Estimates for ideal, clean interfaces

## P6_3/mcm Zr5Al3C(10-10)/P-3m1 Co2AlSi2(11-20) interface
ML-predicted r2SCAN+rVV10 results
work of separation per unit area: 3.49 J/m2

## P63/mmc AgAlO2(10-10) on Cmc21 SrBi2Ta2O9(110)
ML-predicted r2SCAN+rVV10 results
work of separation per unit area: 0.93 J/m2

## Pnnm CrB4(101)/Pnma SrRuO3(010) interface
ML-predicted r2SCAN+rVV10 results
work of separation per unit area: 3.21 J/m2

## Pm-3m Pd3Sn(110) on P-421c Pd4S(100)
ML-predicted r2SCAN+rVV10 results
work of separation per unit area: 3.08 J/m2

## Cmcm DyCl3(010) on I-42d ZnSnAs2(110)
ML-predicted r2SCAN+rVV10 results
work of separation per unit area: 0.3 J/m2

## Fm-3m Ca(110)/P-4m2 InGaP2(112) [zincblende (110)] interface
ML-predicted r2SCAN+rVV10 results
remark: this method failed a lab check: work of separation
work of separation per unit area: 2.26 J/m2

## Fddd InOF(011)/R-3m RbLuS2(10-14) interface
ML-predicted r2SCAN+rVV10 results
work of separation per unit area: 0.79 J/m2

## I4/mcm Pt3Ge(211)/P-6m2 NbN(10-11) interface
ML-predicted r2SCAN+rVV10 results
work of separation per unit area: 3.96 J/m2